formula & symmetry & theory & ε_inf \\
\hline
ordered Mg3TiSn1.5Ge0.5N6 & Immm, no. 71 & ML-HSE & 6.71 \\